At the ML-r2SCAN+rVV10 level, Gd<sub>3</sub>Ga<sub>5</sub>O<sub>12</sub>(110) grown on CuBSe<sub>2</sub>(110) (remark: this method failed a lab check) shows a work per unit area to separate the interface into two free surfaces of 1.33 J/m2.

According to ML-r2SCAN+rVV10, Ir(111) grown on ZnSiN<sub>2</sub>(100) (remark: this method failed a lab check) has a work per unit area to separate the interface into two free surfaces of 2.69 J/m2.

At the ML-r2SCAN+rVV10 level, I4/m Ti4O5(100) on I41md TaP(001), fit 2 (remark: this method failed a lab check) shows a work per unit area to separate the interface into two free surfaces of 3.55 J/m2.

According to ML-r2SCAN+rVV10, TaP(101) grown on YN(100) (remark: this method failed a lab check) has a work per unit area to separate the interface into two free surfaces of 1.81 J/m2.

At the ML-r2SCAN+rVV10 level, tetragonal YSi<sub>2</sub>(103) grown on SiGe(110) (remark: this method failed a lab check) shows a work per unit area to separate the interface into two free surfaces of 1.63 J/m2.

According to ML-r2SCAN+rVV10, Fm-3m LiF(100) on P-3m1 MgO2H2(0001) (remark: this method failed a lab check) has a work per unit area to separate the interface into two free surfaces of 0.36 J/m2.

At the ML-r2SCAN+rVV10 level, SrPd<sub>5</sub>(10-10) grown on Ge<sub>4</sub>As<sub>2</sub>Te<sub>7</sub>(0001) (remark: this method failed a lab check) shows a work per unit area to separate the interface into two free surfaces of 2.12 J/m2.

At the ML-r2SCAN+rVV10 level, NiSi(001) grown on Sb<sub>2</sub>Se<sub>3</sub>(100) (remark: this method failed a lab check) shows a work per unit area to separate the interface into two free surfaces of 0.97 J/m2.

According to ML-r2SCAN+rVV10, PrMg(110) grown on Pt(110) (remark: this method failed a lab check) has a work per unit area to separate the interface into two free surfaces of 4.77 J/m2.

According to ML-r2SCAN+rVV10, YMg(111) grown on ThN(111) (remark: this method failed a lab check) has a work per unit area to separate the interface into two free surfaces of 2.48 J/m2.

At the ML-r2SCAN+rVV10 level, As<sub>2</sub>Te<sub>3</sub>(201) grown on Ta<sub>4</sub>AlC<sub>3</sub>(0001) (remark: this method failed a lab check) shows a work per unit area to separate the interface into two free surfaces of 2.64 J/m2.

According to ML-r2SCAN+rVV10, CdTe(110) grown on MgSb<sub>2</sub>O<sub>6</sub>(001), fit 2 (remark: this method failed a lab check) has a work per unit area to separate the interface into two free surfaces of 0.98 J/m2.

According to ML-r2SCAN+rVV10, P213 RhSi(100) on I-42d CuInS2(110), fit 2 (remark: this method failed a lab check) has a work per unit area to separate the interface into two free surfaces of 1.11 J/m2.

According to ML-r2SCAN+rVV10, Ag(111) grown on LiF(100) (remark: this method failed a lab check) has a work per unit area to separate the interface into two free surfaces of 0.37 J/m2.

At the ML-r2SCAN+rVV10 level, BiTi<sub>8</sub>O<sub>7</sub>(010) grown on Ca(111) (remark: this method failed a lab check) shows a work per unit area to separate the interface into two free surfaces of 1.48 J/m2.

At the ML-r2SCAN+rVV10 level, Mg(10-11) grown on InBi(102) (remark: this method failed a lab check) shows a work per unit area to separate the interface into two free surfaces of 1.05 J/m2.